interface of Ga0.25Al0.75P with Ga0.875Al0.125P grown on AlAs0.1875P0.8125(001); ML-HSE06+SOC (remark: this method failed a lab check); hole barrier from the first layer into the second -0.40 eV
interface of Al0.6875Ga0.3125P0.625Sb0.375 with In0.25Ga0.75As0.0625P0.9375 grown on Al0.3125Ga0.6875As(001); ML-HSE06+SOC (remark: this method failed a lab check); hole barrier from the first layer into the second 0.41 eV
interface of Ga0.875In0.125As with In0.375Al0.1875Ga0.4375As grown on Si(001); ML-HSE06+SOC (remark: this method failed a lab check); hole barrier from the first layer into the second 0.02 eV
Si0.375Ge0.625/In0.8125Al0.1875P on AlAs0.625Sb0.375(001); ML-HSE06+SOC (remark: this method failed a lab check); hole barrier from the first layer into the second 0.89 eV
interface of GaSb0.375As0.625 with In0.875Ga0.125As0.4375P0.5625 grown on InP(001); ML-HSE06+SOC (remark: this method failed a lab check); hole barrier from the first layer into the second 0.54 eV
interface of Al0.375In0.625As with AlSb0.5625P0.4375 grown on InP(001); ML-HSE06+SOC (remark: this method failed a lab check); hole barrier from the first layer into the second -0.12 eV
interface of In0.1875Ga0.8125As0.75Sb0.25 with Ga0.6875Al0.3125As grown on GaAs(001); ML-HSE06+SOC (remark: this method failed a lab check); hole barrier from the first layer into the second 0.65 eV
interface of AlSb with ZnTe0.8125Se0.1875 grown on AlSb(110); ML-HSE06+SOC (remark: this method failed a lab check); hole barrier from the first layer into the second 0.44 eV
GaSb/In0.0625Al0.25Ga0.6875As0.1875Sb0.8125 on GaSb(001); ML-HSE06+SOC (remark: this method failed a lab check); hole barrier from the first layer into the second 0.16 eV
Cd0.75Mg0.25Te/CdS0.875Te0.125 on CdTe(001); ML-HSE06+SOC (remark: this method failed a lab check); hole barrier from the first layer into the second 0.29 eV
interface of MgS0.4375Se0.4375Te0.125 with Zn0.4375Mg0.5625S0.5625Te0.4375 grown on ZnSe0.5Te0.5(001); ML-HSE06+SOC (remark: this method failed a lab check); hole barrier from the first layer into the second -0.71 eV
interface of Ga0.3125In0.6875P with Zn0.5Hg0.5S grown on GaAs(001); ML-HSE06+SOC (remark: this method failed a lab check); hole barrier from the first layer into the second 0.57 eV
Al0.75Ga0.25P/Al0.4375Ga0.5625As on GaAs(001); ML-HSE06+SOC (remark: this method failed a lab check); hole barrier from the first layer into the second -0.51 eV
interface of In0.1875Ga0.8125As0.4375Sb0.5625 with CdTe0.375S0.625 grown on GaSb(001); ML-HSE06+SOC (remark: this method failed a lab check); hole barrier from the first layer into the second 0.95 eV
interface of Ga0.375In0.625As with In0.5Al0.4375Ga0.0625As grown on Al0.75Ga0.25Sb(001); ML-HSE06+SOC (remark: this method failed a lab check); hole barrier from the first layer into the second 0.19 eV
interface of In0.3125Ga0.6875As0.375Sb0.625 with InAs grown on InP(001); ML-HSE06+SOC (remark: this method failed a lab check); hole barrier from the first layer into the second 0.51 eV
interface of MgTe0.625S0.375 with GaSb grown on InP0.1875Sb0.8125(001); ML-HSE06+SOC (remark: this method failed a lab check); hole barrier from the first layer into the second -1.53 eV
interface of GaSb0.5As0.5 with Al0.5625Ga0.4375As0.5Sb0.5 grown on InP(001); ML-HSE06+SOC (remark: this method failed a lab check); hole barrier from the first layer into the second 0.26 eV
interface of Ga0.5In0.5Sb with Al0.3125In0.6875As grown on GaSb(001); ML-HSE06+SOC (remark: this method failed a lab check); hole barrier from the first layer into the second 0.80 eV
interface of Ga0.75In0.25As with GaP0.5625As0.4375 grown on In0.5625Ga0.4375P(001); ML-HSE06+SOC (remark: this method failed a lab check); hole barrier from the first layer into the second 0.20 eV
interface of GaAs with ZnTe0.0625Se0.9375 grown on Si0.09375Ge0.90625(110); ML-HSE06+SOC (remark: this method failed a lab check); hole barrier from the first layer into the second 0.79 eV
interface of Ga0.875In0.125As with GaP0.125As0.875 grown on In0.375Al0.625As(110); ML-HSE06+SOC (remark: this method failed a lab check); hole barrier from the first layer into the second 0.01 eV
interface of InP0.5625As0.4375 with Al0.75In0.25Sb grown on GaAs(110); ML-HSE06+SOC (remark: this method failed a lab check); hole barrier from the first layer into the second -0.87 eV
interface of AlAs with In0.1875Al0.3125Ga0.5As grown on GaAs(001); ML-HSE06+SOC (remark: this method failed a lab check); hole barrier from the first layer into the second -0.48 eV
interface of Cd0.375Hg0.625Te with Hg0.5Mg0.5S0.25Te0.75 grown on CdTe(001); ML-HSE06+SOC (remark: this method failed a lab check); hole barrier from the first layer into the second 0.39 eV
interface of AlSb0.125As0.875 with Ga0.5Al0.5As grown on Al0.8125Ga0.1875As(001); ML-HSE06+SOC (remark: this method failed a lab check); hole barrier from the first layer into the second 0.00 eV
interface of Cd0.75Zn0.25Se with AlSb0.4375As0.5625 grown on Zn0.25Cd0.75Se(001); ML-HSE06+SOC (remark: this method failed a lab check); hole barrier from the first layer into the second -0.93 eV
InAs0.375P0.625/In0.5625Ga0.4375As0.75Sb0.25 on InP(001); ML-HSE06+SOC (remark: this method failed a lab check); hole barrier from the first layer into the second -0.54 eV
interface of InP0.5625As0.4375 with MgTe0.875Se0.125 grown on GaSb(001); ML-HSE06+SOC (remark: this method failed a lab check); hole barrier from the first layer into the second 0.56 eV
interface of AlSb0.4375As0.5625 with Ga0.9375Al0.0625Sb grown on InP(001); ML-HSE06+SOC (remark: this method failed a lab check); hole barrier from the first layer into the second -0.95 eV
interface of Ga0.875Al0.125N with In0.125Al0.375Ga0.5N grown on GaN(10−10); ML-HSE06+SOC (remark: this method failed a lab check); hole barrier from the first layer into the second 0.04 eV
interface of Al0.5625In0.4375As with Al0.8125Ga0.1875As0.375Sb0.625 grown on GaAs(001); ML-HSE06+SOC (remark: this method failed a lab check); hole barrier from the first layer into the second -0.65 eV